Surrogate-model predictions

At the surrogate r2SCAN+rVV10 level, CuAu(101) deposited on LiYF4(112) (remark: this method failed a lab check: a work of adhesion's change between two substrates) shows an interfacial cleavage energy of 0.44 J/m^2.

According to surrogate r2SCAN+rVV10, Mg(0001) deposited on MoSi2(001) (remark: this method has passed no lab check, and failed one on pairs that react) has an interfacial cleavage energy of 2 J/m^2.

According to surrogate r2SCAN+rVV10, Fd-3m Si(110) on P63/mmc CuScO2(11-22) has a work of separation (WoS) of 1.93 J/m^2.

At the surrogate r2SCAN+rVV10 level, La(111) deposited on VSi-ended V3Si(001) (remark: this method has passed no lab check, and failed one on pairs that react) shows an interfacial cleavage energy of 3.03 J/m^2.

According to surrogate r2SCAN+rVV10, a LaB6(111) (Pm-3m)/Ta2N(0001) (P-31m) junction has a work of separation (WoS) of 4.26 J/m^2.

According to surrogate r2SCAN+rVV10, a NbAs(001) (I41md)/Hf(10-10) (P63/mmc) junction has a work of separation (WoS) of 4.39 J/m^2.

At the surrogate r2SCAN+rVV10 level, a CaMg2Bi2(0001) (P-3m1)/WS2(0001) (P63/mmc) junction shows a work of separation (WoS) of 0.44 J/m^2.

According to surrogate r2SCAN+rVV10, a Cu(111) (Fm-3m)/NaErS2(10-14) (R-3m) junction (remark: this method failed a lab check: work of separation) has a work of separation (WoS) of 1.09 J/m^2.

At the surrogate r2SCAN+rVV10 level, a Co(100) (Fm-3m)/HfSi(210) (Pnma) junction shows a work of separation (WoS) of 4.14 J/m^2.

At the surrogate r2SCAN+rVV10 level, Pt3Sn(111) deposited on MgCO3(10−14) (remark: this method failed a lab check: a work of adhesion's change between two substrates) shows an interfacial cleavage energy of 0.5 J/m^2.

At the surrogate r2SCAN+rVV10 level, a Co2FeAl(110) (Fm-3m)/NaCl(100) (Fm-3m) junction (remark: this method failed a lab check: work of separation) shows a work of separation (WoS) of 0.39 J/m^2.

According to surrogate r2SCAN+rVV10, a NbAu2(10-10) (P6/mmm)/TiO2(101) (I41/amd) junction (remark: this method failed a lab check: work of separation) has a work of separation (WoS) of 2.33 J/m^2.